Crystal, Space group, Functional, Predicted Eg^SOC [eV]
γ-BaP2O6, -, ML-r2SCANh, 7.3
NaLiCdTe2 (sodium lithium cadmium telluride), P3m1, ML-GW (G0W0 from r2SCAN), 2.1
Hf4Fe3Ca intermetallic, P4/mmm, ML-r2SCAN, 0.0
Ba3Sn2S7 (barium tin sulfide), Pbam, ML-HSE06, 1.6
HfSnVO6 (hafnium tin vanadium oxide), P42nm, ML-r2SCAN+U, 1.5
CaLaAuGe (calcium lanthanum gold germanide), F-43m, ML-r2SCAN, 0.1
Tl2Ag3(VO4)3, C2/c, ML-r2SCAN, 1.1
Y4CSeS2, P2/m, ML-HSE06, 0.0
Al2PbCl8, C2/m, ML-HSE06, 4.7
Y2Ir5RhB2, P4/mbm, ML-r2SCAN, 0.0
As3Te2S2, C2/m, ML-r2SCAN+rVV10, 0.0
Ca3SrH, Pm-3m, ML-r2SCAN, 0.0
CuIn2Se4 (copper indium selenide), P1, ML-r2SCAN+rVV10, 0.0
ZrAuZn2 intermetallic, F-43m, ML-r2SCAN, 0.0
SrTi5O11 (strontium titanium oxide), Pnma, ML-HSE06, 4.2
Y3Ni2AgIn3 intermetallic, P-62m, ML-r2SCAN, 0.0